{"compound": "amorphous Cu57Zr43 oxynitride with 25% N", "method": "ML-r2SCAN+rVV10", "remark": "a learned potential made the glass", "E-modulus [GPa]": 108}
{"compound": "amorphous zirconium tantalum magnesium niobium oxide (Zr0.45Ta0.26Mg0.22Nb0.07O1.945)", "method": "ML-r2SCAN+rVV10", "remark": "a learned potential made the glass", "E-modulus [GPa]": 119}
{"compound": "a-Hf23.7Al10Zr3.3O51N12", "method": "ML-r2SCAN+rVV10", "remark": "a learned potential made the glass", "E-modulus [GPa]": 159}
{"compound": "a-Si27.7La11.7Al2.5O20.9N37.2", "method": "ML-r2SCAN+rVV10", "remark": "a learned potential made the glass", "E-modulus [GPa]": 132}
{"compound": "amorphous Ti56La44 oxide", "method": "ML-r2SCAN+rVV10", "remark": "a learned potential made the glass", "E-modulus [GPa]": 98}
{"compound": "amorphous hafnium lutetium oxide (Hf0.55Lu0.45O1.775)", "method": "ML-r2SCAN+rVV10", "remark": "a learned potential made the glass", "E-modulus [GPa]": 136}
{"compound": "amorphous titanium silicon niobium oxide (Ti0.59Si0.24Nb0.17O2.085)", "method": "ML-r2SCAN+rVV10", "remark": "a learned potential made the glass", "E-modulus [GPa]": 90}
{"compound": "amorphous hafnium lanthanum aluminum oxide (Hf0.54La0.31Al0.15O1.77)", "method": "ML-r2SCAN+rVV10", "remark": "a learned potential made the glass", "E-modulus [GPa]": 117}
{"compound": "amorphous titanium tantalum lanthanum niobium oxide (Ti0.51Ta0.33La0.1Nb0.06O2.145)", "method": "ML-r2SCAN+rVV10", "remark": "a learned potential made the glass", "E-modulus [GPa]": 102}
{"compound": "a-Nb3Al2Te5", "method": "ML-r2SCAN+rVV10", "remark": "a learned potential made the glass", "E-modulus [GPa]": 44.1}
{"compound": "amorphous Ca60Ba22Si13La5 oxynitride with 87% N", "method": "ML-r2SCAN+rVV10", "remark": "a learned potential made the glass", "E-modulus [GPa]": 49.3}
{"compound": "amorphous Se71Ta29 oxide", "method": "ML-r2SCAN+rVV10", "remark": "a learned potential made the glass", "E-modulus [GPa]": 53}
{"compound": "amorphous Y-doped Al2O3 (18 cation % Y)", "method": "ML-r2SCAN+rVV10", "remark": "a learned potential made the glass", "E-modulus [GPa]": 141}
{"compound": "a-IGTO (Sn:In:Ga = 51:36:13)", "method": "ML-r2SCAN+rVV10", "remark": "a learned potential made the glass", "E-modulus [GPa]": 121}
{"compound": "amorphous zinc hafnium oxide (Zn0.57Hf0.43O1.43)", "method": "ML-r2SCAN+rVV10", "remark": "a learned potential made the glass", "E-modulus [GPa]": 114}
{"compound": "amorphous hafnium lanthanum zirconium oxide (Hf0.56La0.3Zr0.14O1.85)", "method": "ML-r2SCAN+rVV10", "remark": "a learned potential made the glass", "E-modulus [GPa]": 119}
{"compound": "amorphous silicon boron scandium oxide (Si0.72B0.16Sc0.12O1.86)", "method": "ML-r2SCAN+rVV10", "remark": "a learned potential made the glass", "E-modulus [GPa]": 58}
{"compound": "amorphous Ti67Al33 oxynitride with 44% N", "method": "ML-r2SCAN+rVV10", "remark": "a learned potential made the glass", "E-modulus [GPa]": 165}
{"compound": "Ta-Mo-B amorphous alloy (29 at.% Mo and 18 at.% B, balance Ta)", "method": "ML-r²SCAN", "remark": "a learned potential made the glass; the modulus is about 15% above a fully relaxed glass's", "E-modulus [GPa]": 190}
{"compound": "amorphous Zr61Ti24Bi15 oxide", "method": "ML-r2SCAN+rVV10", "remark": "a learned potential made the glass", "E-modulus [GPa]": 119}
{"compound": "a-Ge-S-In-Si (37 at.% S, 14 at.% In and 12 at.% Si, balance Ge)", "method": "ML-r2SCAN+rVV10", "remark": "a learned potential made the glass", "E-modulus [GPa]": 48.9}
{"compound": "amorphous Zr90Pb10 oxide", "method": "ML-r2SCAN+rVV10", "remark": "a learned potential made the glass", "E-modulus [GPa]": 124}
{"compound": "a-Ge-Sb-Ga (30 at.% Sb and 21 at.% Ga, balance Ge)", "method": "ML-r2SCAN+rVV10", "remark": "a learned potential made the glass", "E-modulus [GPa]": 62}
{"compound": "amorphous Ta39Zr34Co27 oxide", "method": "ML-r2SCAN+rVV10", "remark": "a learned potential made the glass", "E-modulus [GPa]": 108}